crystal & space group & system & method & remark & result \\
\hline
MgLi$_{2}$SiS$_{4}$ & Pmn2$_{1}$ & - & ML-r²SCAN & - & orientation-averaged linear expansion coefficient α(300 K) 11 ×10⁻⁶ K⁻¹ \\
Nb$_{5}$Si$_{3}$(110) deposited on monoclinic Al$_{2}$O$_{3}$(100) & - & - & ML-r²SCAN+rVV10 with HSE06 band edges & this method failed a lab check & n-type SBH 1.7 eV \\
a-Zr$_{14.4}$Hf$_{13.7}$La$_{6.2}$O$_{65.6}$ & - & - & ML-r²SCAN+rVV10 & a learned potential made the glass & density (d) 7.2 g cm⁻³ \\
a-Mg$_{0.8}$Si$_{0.2}$O$_{1.2}$/monolayer MoSe$_{2}$ & - & - & ML-r²SCAN with hybrid band edges & a learned potential made the glass; this method failed a lab check & conduction-band offset ΔE$_{c}$ (insulator relative to the semiconductor) 2.7 eV \\
Ge$_{3}$BF$_{9}$ & P2$_{1}$/c & - & ML-r²SCAN+rVV10 & without LO-TO splitting & highest phonon wavenumber at q = 0 (without LO–TO splitting) 1084 cm-1 \\
In$_{5}$AuSr (001) surface & P4/mmm & - & ML-r²SCAN & - & surface energy γ 0.5 J m⁻² \\
PbBaKF$_{5}$ & P3m1 & - & ML-r²SCAN+U & - & formation enthalpy -3.3 eV/atom \\
TaAs(001) deposited on BeO(11$\bar{2}$0) & - & - & ML-r²SCAN+rVV10 with HSE06 band edges & this method failed a lab check & n-type SBH 4.6 eV \\
Na$_{2}$SHI (001) surface & P2$_{1}$/m & from the bulk band edges & ML-HSE06 & - & IP 6.2 eV \\
NaK$_{7}$Ge$_{8}$N$_{8}$ & P4/mmm & - & ML-DD-RSH-CAM & - & estimated band gap 2.6 eV \\
largely disordered PbW on amorphous ZrO2 with 2 O/nm² between them & - & - & ML-r²SCAN & a learned potential made the glass; this method failed a lab check & eWF 4.2 eV \\
diphosphorus trisulfide (P$_{2}$S$_{3}$) & P2$_{1}$/c & Pd-for-P substitution, optimal growth conditions for forming the defect & ML-r²SCAN+rVV10 with HSE06 band edges & further charges may be stable & E$_{form}$ (E$_{F}$ at midgap) 1.6 eV \\
BeCu on GaN(0001) & - & - & ML-r²SCAN & - & specific interface energy γ$_{i}$ 0.2 J m⁻² \\
MoP in contact with 3C-SiC(110) & - & - & ML-r²SCAN & - & specific interface energy γ$_{i}$ 2.6 J m⁻² \\
a-Si$_{16.5}$La$_{14.7}$B$_{5.5}$O$_{63.3}$ & - & - & ML-r²SCAN with HSE06's shift & a learned potential made the glass; this method failed a lab check & estimated Tauc band gap 6.4 eV \\
Ag$_{3}$KB$_{4}$O$_{8}$ & R$\bar{3}$ & T/K = 300 & ML-r²SCAN & - & k$_{L}$ (no isotope scattering) 0.9 W/mK \\